Within ML-r2SCAN, Ba3Sn3Pd12Pt2Au2 (P4/mmm, tetragonal) is found to have an imaginary dielectric function ε2 (interband only) at 1.25 eV of 29.